Calculated results with some random noise added

| Crystal | System | Method | Remark | Result |
|---|---|---|---|---|
| c-BN | C on N's site next to C on N's site | approximate HSE06 | - | binding energy (positive if they attract) (C_N(0) + C_N(+1) → C_N–C_N(+1)) 1.33 eV |
| cubic Sc2O3 | F on O's site next to a vacancy of O | approximate HSE06 | - | transition level above valence band (+2/+1) 4.03 eV |
| monoclinic ZrO2 | Mg substituting for Zr and substitutional Cl on the O site side by side | approximate HSE06 | the host may rearrange around Cl_O–Mg_Zr(+1) | binding energy (positive if they attract) (Cl_O(+1) + Mg_Zr(0) → Cl_O–Mg_Zr(+1)) 1.24 eV |
| monoclinic HfO2 | nearest-neighbor pair of an extra, interstitial H atom and a Ta atom occupying a Hf site | approximate HSE06 | - | pair binding energy (Ta_Hf(-1) + H_i(-1) → Ta_Hf–H_i(-2)) -0.34 eV |